Learned estimates of DFT results for real and hypothetical materials:

ML-DFT-r2SCAN run on RhPt12Sn3 [P4/mmm] finished: density of states at the Fermi level = 0.7 per eV per atom
ML-r²SCAN+rVV10 run on Be6Sb2AsP [P2_1] finished: predicted slope of the minimum direct gap vs. ln(V/V0) = 1.1 eV
ML-r²SCAN+U run on NiIrSbO6 [P4_2nm], at 300 K finished: heat-capacity-weighted mean anharmonic linewidth relative to frequency (%) = 0.7
ML-DFT-HSE06 run on Ga2Si2O7 [C2/m] finished: αe = 11 Å³ per formula unit
ML-r²SCAN+rVV10 with HSE06 band edges run on film of Zr(0001) on CaO(100) (remark: this method failed a lab check) finished: Schottky barrier height for holes = 4.3 eV
ML-r²SCAN+rVV10 run on Cs3NbS4 [Pnma] finished: elastic stiffness C33 = 33 GPa
ML-r²SCAN+rVV10 run on BeHg4Te5 [P1] finished: highest zone-centre LO frequency = 445 cm-1
ML-r²SCAN+rVV10 with HSE06 band edges run on TiSe2 [P63/mmc], Se vacancy, in the growth that favours it most (remark: further charges may be stable) finished: ΔEf(q = -1) with the Fermi energy at the VBM = 2.2 eV